Estimates, from a fitted model

pretty sure the ML-estimated shear modulus of Mo₃GeC is 121 gigapascals